A fitted model's guesses.

Q: What does ML-r²SCAN+rVV10 give for cubic GeTe (100) deposited on SnSe (100) (Pnma) (remark: this method failed a lab check)?
A: The work of separation is 0.4 J/m².

Task: estimate the ML-r²SCAN+rVV10 result for Ca(111) on NbSi2(0001) (C40 structure) (remark: this method failed a lab check).
Answer: work of separation 2.1 J/m²

Q: What does ML-DFT-HSE06 give for In4(P2O7)3 (space group C2)?
A: The estimated band gap is 5.6 eV.

Task: estimate the ML-DFT-r2SCAN result for YC2 on AlSb(001).
Answer: interface energy 0.0 J/m²

Task: estimate the ML-r²SCAN+rVV10 with HSE06 band edges result for Zn(0001) on LaAlO3(11−20) (rhombohedral perovskite structure).
Answer: electron barrier 1.3 eV

Task: estimate the ML-DFT-r2SCAN result for SiO2/HfO2 (amorphous, oxide dipole layer with S/Be = 75/25) (remark: a learned potential made the glass; this method failed a lab check; the HfO2 is largely crystalline).
Answer: threshold shift -0.55 V

Q: What does ML-DFT-r2SCAN give for SiO2/HfO2 (amorphous, oxide dipole layer with Y/Mo = 75/25) (remark: a learned potential made the glass; this method failed a lab check; the HfO2 is largely crystalline)?
A: The threshold shift is -0.32 V.

Task: estimate the ML-r²SCAN+rVV10 with HSE06 band edges result for a cubic Laves phase PrMg2 (100)/zircon-type CaCrO4 (100) Schottky contact (remark: this method failed a lab check; 4f levels left out).
Answer: electron barrier 0.1 eV

Task: estimate the ML-r²SCAN+rVV10 result for NaOF2 (space group C2) (remark: without LO-TO splitting).
Answer: highest zone-center phonon 1481 cm-1

Task: estimate the ML-r²SCAN+rVV10 with HSE06 band edges result for C on P's site in BaMg2P2 (space group P-3m1) (remark: further charges may be stable).
Answer: transition level above valence band (0/-1) 0.8 eV

Q: What does an ML model of a dielectric-dependent hybrid+SOC give for the junction between β-Ga1.75In0.25O3 and β-AlGaO3 (substrate: β-Al0.5Ga1.5O3(−201)) (remark: this method failed a lab check)?
A: The hole barrier from the first layer into the second is 0.4 eV.

Q: What does ML-r²SCAN+rVV10 give for the (0001) surface of TeSe2 (space group R-3m)?
A: The ionization potential is 5.8 eV.

Task: estimate the ML-DFT-r2SCAN result for Li2Sr2O3 (space group I4/mmm, no. 139).
Answer: bulk modulus 83 GPa

Q: What does ML-DFT-r2SCAN give for LaYF6 (space group R3m, no. 160)?
A: The shear modulus is 41 GPa.

Q: What does ML-DFT-r2SCAN give for Ta4Ti4Se3S9 (space group P21/m, no. 11)?
A: The estimated band gap is 0.0 eV.

Task: estimate the ML-r²SCAN+rVV10 result for orthorhombic IrGe (001) deposited on cubic TiN (100) (remark: this method failed a lab check).
Answer: work of separation 1.7 J/m²

Task: estimate the ML-r²SCAN on a learned potential's paths result for Al diffusion via vacancies in LaAl3Si2 (space group P2221, no. 17) (path: the easiest).
Answer: migration barrier 0.6 eV

Q: What does ML-r²SCAN+rVV10 give for a-Zr14.2Si12.2Nb4.3Al2.3O67 (remark: a learned potential made the glass)?
A: The formation energy is -3.2 eV/atom.

Task: estimate the ML-r²SCAN+U result for Sr5Al6O14 (space group P-1).
Answer: shear modulus 43 GPa

Q: What does ML-DFT-r2SCAN give for Sc2Nb3Ge4 (space group Pnma, no. 62)?
A: The shear modulus is 92 GPa.

Task: estimate the ML-DFT-r2SCAN result for the (100) face of Ba2Mg3Zn15BiS (space group Cmm2, no. 35).
Answer: surface energy 0.7 J/m2

Task: estimate the ML-r²SCANh result for Mg3Ge5As6 (space group R3, no. 146) (remark: without LO-TO splitting).
Answer: highest zone-center phonon 309 cm-1

Task: estimate the ML-r²SCAN with HSE06 band edges result for F replacing O (F_O) in calcium zirconium trioxide (CaZrO3) (space group Pnma, no. 62) (remark: further charges may be stable).
Answer: transition level above valence band (+1/0) 5.5 eV

Task: estimate the ML-DFT-r2SCAN result for Sr6Cu9Ag8As3Pd4 (space group R-3m, no. 166).
Answer: bulk modulus 76 GPa